A fitted model's guesses for real and hypothetical materials

ML-r2SCAN + SOC predicts that LiPaSnS4 (space group Imma) has a conduction-band spin-splitting constant α of 0.000 eV Å.
ML-r2SCAN + SOC predicts that tetragonal HgRb$_3$Br$_5$ (space group I4/mcm, tetragonal) has a conduction-band spin-splitting constant α of 0.000 eV Å.
ML-r2SCAN + SOC gives monoclinic C$_9$H$_{16}$O$_5$Pa$_2$ (space group C2/c, monoclinic) a conduction-band spin-splitting constant α of 0.000 eV Å.
ML-r2SCAN + SOC predicts that triclinic C$_{18}$H$_{15}$NO$_6$ (space group P$\bar{1}$, triclinic) has a conduction-band spin-splitting constant α of 0.000 eV Å.
ML-r2SCAN + SOC gives orthorhombic CdSr$_2$S$_3$ (space group Pnma, orthorhombic) a conduction-band spin-splitting constant α of 0.000 eV Å.
ML-r2SCAN + SOC predicts that tetragonal VNaF$_6$ (space group P4$_2$/mcm, tetragonal) has a conduction-band spin-splitting constant α of 0.000 eV Å.
ML-r2SCAN + SOC predicts that monoclinic C$_{12}$H$_{14}$P$_4$O$_2$ (space group Pm, monoclinic) has a conduction-band spin-splitting constant α of 0.055 eV Å.
ML-r2SCAN + SOC predicts that orthorhombic PaLaO$_4$ (space group Pmma, orthorhombic) has a conduction-band spin-splitting constant α of 0.000 eV Å.
ML-r2SCAN + SOC gives orthorhombic CuLi$_3$O$_2$F$_2$ (space group Cmmm, orthorhombic) a conduction-band spin-splitting constant α of 0.000 eV Å.
ML-r2SCAN + SOC gives trigonal TiGaAsO$_6$ (space group P$\bar{3}$1c, trigonal) a conduction-band spin-splitting constant α of 0.000 eV Å.
ML-r2SCAN + SOC predicts that cubic AlLiSiO$_4$ (space group I2$_1$3, cubic) has a conduction-band spin-splitting constant α of 0.035 eV Å.
ML-r2SCAN + SOC gives trigonal PtRbLiF$_6$ (space group P$\bar{3}$1c, trigonal) a conduction-band spin-splitting constant α of 0.000 eV Å.
ML-r2SCAN + SOC predicts that orthorhombic W$_3$MoNa$_2$O$_{13}$ (space group P2$_1$2$_1$2$_1$, orthorhombic) has a conduction-band spin-splitting constant α of 0.188 eV Å.
ML-r2SCAN + SOC predicts that C14H10N6O4Zn (space group Cc) has a conduction-band spin-splitting constant α of 0.055 eV Å.
ML-r2SCAN + SOC gives SnB5O7F3 (space group Cmc21) a conduction-band spin-splitting constant α of 0.160 eV Å.
ML-r2SCAN + SOC predicts that triclinic ErYO$_6$Se (space group P$\bar{1}$, triclinic) has a conduction-band spin-splitting constant α of 0.000 eV Å.